Surrogate-model predictions

Task: estimate the ML-predicted HSE result for Fe on Hf's site next to Si on Hf's site in monoclinic HfO2 in P21/c (remark: shallow levels aren't counted).
Answer: transition level above valence band (+1/0) 0.82 eV